Surrogate-model predictions

| formula | functional | work of interfacial separation [J m-2] |
|---|---|---|
| R-3m NaInS2(10-14) on Pnma YScO3(001) | ML-predicted r2SCAN+rVV10 | 0.93 |